These calculated values have been blurred a little, so none is exact

Crystal  Symmetry  System  Method  Remark  Result
C  Fd-3m  +1 state of the interstitial B atom, diamond-cubic  approximate HSE06  -  activation energy for migration (in all three dimensions) 0.53 eV
ZnS  -  W atom at an interstitial site with charge 0, zinc-blende  approximate HSE06  The program warned of excitonic_instability at the lowest form or on the highest hop, so an electronic state may not be the lowest; At the highest saddle the closed shell isn't the lowest electronic state; If the spin changes on the way, to 4 unpaired electrons, the barrier in r2SCAN could be as low as 0.61 eV; If the spin changes on the way, to 4 unpaired electrons, the barrier in HSE06 could be as low as 0.64 eV; If the spin changes on the way, to 2 unpaired electrons, the barrier in r2SCAN in the smaller cell could be as low as 0.98 eV  hopping barrier for long-range diffusion (in all three dimensions) 1.51 eV
BN  F-43m  vanadium migration by the interstitial mechanism, zinc-blende, charge +2, unpaired electrons: 3  approximate HSE06  If the spin changes on the way, to 1 unpaired electrons, the barrier in r2SCAN could be as low as 1.42 eV; If the spin changes on the way, to 1 unpaired electrons, the barrier in HSE06 could be as low as 1.44 eV  migration barrier in all three dimensions 1.64 eV
SnO  P4/nmm  interstitial Cr diffusion, tetragonal, charge 0, unpaired electrons: 2  approximate HSE06  At the lowest form or the saddle a carrier is only weakly bound, and spreads over much of the supercell; If the spin changes on the way, to 4 unpaired electrons, the barrier in r2SCAN in the smaller cell could be as low as 1.52 eV  migration enthalpy (within the (0 0 1) plane) 2.35 eV